Rough figures, taken from calculations and perturbed at random.

Question: For a Σ27(115) grain boundary in Cu, second form, with C in hole 1 and S for its roomy atom and its tight atom taken out, what is the segregation energy per defect in approximate r2SCAN (Ansatz, relaxing)? Answer: about -0.77 eV.
Method: approximate PBE0; property: metastable transition level above valence band (0/-1); structure: the Va(O)–Ag(Zn) center in zincite (ZnO); value: 1.7 eV.
Applied to Ge migration by the vacancy mechanism in AlN (P63mc, wurtzite, on Al's site, paired with a vacancy of Al, charge -2), approximate DFT-HSE06 gives the top of the highest hop in which the guest moves as 2.51 eV.
This section concerns 1L-PtSTe/1L-HfSe2 (remark: this method failed a lab check: barrier for holes), whose hole barrier from the lower sheet into the upper in approximate r2SCAN+rVV10 with HSE06 band edges is -0.8 eV.
For the F(i)–Va(In) center in bixbyite In2O3 (Ia-3) (remark: v_In–F_i(0) can rearrange into a lower defect; the host may rearrange around v_In–F_i(0); v_In–F_i can rearrange into a lower defect; F_i can rearrange into a lower defect), the binding energy (positive if they attract) (Fermi level at mid-gap) expected from approximate DFT-HSE06 is about 1.0 eV.
With the approximate r2SCAN (Ansatz, on VASP's structure) functional, the segregation energy from the bulk for the B dopant occupying Si site 3 in plane 1 of an amorphous Ti0.50Si0.50 contact to Si (2 Ti and 3 Si nearest neighbors, sample 15) works out to about -0.61 eV.
The approximate DFT-HSE06 value of the segregation energy (from the interior of Si) for Tl in place of Ge or Si at the interface of Si0.5Ge0.5 on Si(111) (1.95×10¹⁴ per cm²) (remark: the alloy is an ordered stand-in) is about -0.20 eV.
The hole barrier obtained with approximate r2SCAN with HSE06 band edges for the ErAu/4H-SiC(000-1) interface (remark: this method failed its lab check; 4f levels left out) is about 2.0 eV.
The entry for Zn2SnO4(010) (Imma) [spinel (110)] on a Li2Se(110) (Fm-3m) substrate records the approximate r2SCAN+rVV10 with HSE06 band edges valence offset (film less substrate) as -1.54 eV.
Within the approximate DFT-r2SCAN approximation, the top of the highest hop in which the guest moves for Ga migration by the vacancy mechanism in La2O3 (P-3m1, hexagonal, on La's site, paired with a vacancy of La, charge -3) takes the value 1.1 eV.
For the In0.125Ga0.875Sb/GaSb interface on GaSb(110), approximate HSE06 + spin-orbit coupling gives the hole barrier from the first layer into the second as about 0.11 eV.
This section concerns substitutional S on Ge site 7 (3 Ti, 2 Ge and 1 Si neighbors) in plane 1 of the amorphous Ti0.50(Si,Ge)0.50/Si0.5Ge0.5 contact (wide sample 3), whose shift of the electron barrier in approximate r2SCAN (Ansatz, on VASP's structure) is about 0.2 eV.
Approximate r2SCAN with HSE06 band edges hole barrier for ZrIr2 on In2AsP(001) (remark: this method failed its lab check): 1.05 eV.
The short answer is that the approximate DFT-HSE06 binding energy (positive if they attract) (between neutral defects) for the C(Si)–C(Si) center in Si-I is about -1.10 eV.
For the Va(O)–Al(Mg) center in rock-salt MgO, the transition level below conduction band (+3/+2) at the approximate DFT-HSE06 level of theory is 4.3 eV.
